| Compound | Symmetry | System | Method | Remark | Transition level above valence band (+1/0) [eV] |
|---|---|---|---|---|---|
| tetragonal AsGa₃N₈Zn₃Zr | No. 82 | N self-interstitial | ML-r2SCAN with HSE06 band edges | further charges may be stable | 1.51 |
| monoclinic Cu₂In₂SSe₃ | No. 5 | F substitutional on Se | ML-r2SCAN with HSE06 band edges | further charges may be stable | 0.90 |
| defect chalcopyrite magnesium gallium selenide | - | antisite Ga on the Mg sublattice | ML-r2SCAN with HSE06 band edges | further charges may be stable | 2.57 |
| Pr2Si2S7 | P-1 | interstitial Si | ML-r2SCAN+rVV10 with HSE06 band edges | further charges may be stable; 4f levels left out | 1.92 |
| Ba3FeSbO7 | Cmcm | interstitial O | ML-r2SCAN with HSE06 band edges | further charges may be stable | 0.71 |
| rhombohedral Mg₃O₁₂S₂ZnZr₅ | No. 166 | F substitutional on S | ML-r2SCAN with HSE06 band edges | further charges may be stable | 3.27 |
| orthorhombic Ba₃GeO₄ | No. 31 | antisite Ge on the O sublattice | ML-r2SCAN with HSE06 band edges | further charges may be stable | 1.38 |
| Cd2TeSe | P-4m2 | Ag on Cd's site | ML-r2SCAN+rVV10 with HSE06 band edges | further charges may be stable | 0.01 |